Approximate values: calculated results with some random noise added.

Note that the approximate DFT (r2SCAN) energy of segregation from the silicon interior to the interface for Sn in place of Ge or Si at the interface of Si0.75Ge0.25 on Si(110) (1.19×10¹⁴ per cm²) (remark: the alloy is an ordered stand-in) is about -0.02 eV.
The entry for the In0.5Al0.5P/In0.5Ga0.5P(001) heterojunction with an interfacial F interstitial (1.55 × 10¹⁴ atoms per square centimeter) records the approximate hybrid DFT (HSE06) E(solute at interface) − E(solute in bulk In0.5Al0.5P) as about -0.03 eV.
Using approximate DFT (r2SCAN), we find that the ε(+/0) − Ev for the N–Cl complex (N_{C}–Cl_{C}) in 4H-carborundum (#186) is 2.3 eV.
The predicted segregation energy per point defect for a Σ13(134) grain boundary in Mo with its tight atom taken out, in a 2-fold cell, using approximate HSE06 (Ansatz, on a learned potential's structure, coarse mesh), is about -0.06 eV.
